Estimates, from a fitted model

Columns: ML-estimated band gap [electron volts]; ML-estimated heat conductivity [W/(m K)]
AgTaO2.85S0.15 = 2.76 1.90
NbZnAgS4 = 1.55 1.05
GeWO4 = 1.28 6.5
GdNiSb = 0.24 2.54
Ca2CdSeO6 = 3.90 2.17
Cs2PbI5.8Br0.2 = 1.66 0.284
K2YbCaSe4 = 1.77 1.58
LiTe4Ga2Ag = 1.60 1.45
BaAg6S4 = 1.19 0.270
SrZn1.95Mg0.05N2 = 1.61 6.0
HgTe3 = 0.81 0.74
Li2RbLaBr6 = 5.44 0.52
H8C2O2Cl3BrN4 = 4.71 1.13
ZrO3 = 4.65 6.9
Hg3PtSe2Cl4 = 2.20 0.57
CaMo0.8S0.2O4 = 4.29 3.14
H4AsNF6 = 6.22 0.98
Zn0.85Se0.94Al0.06As0.15 = 2.10 2.46
HfZrSiS2O12 = 5.69 3.57
SnH5CCl2.39F0.61N2 = 3.62 0.96
Dy2Cd3SnP4Se17 = 1.84 0.73
Bi2Se0.15Te2.85 (space group Pnma) = 0.18 1.01
BaCdSeF (space group P4/nmm) = 2.45 1.58
Sr3AlS4Cl = 4.18 1.16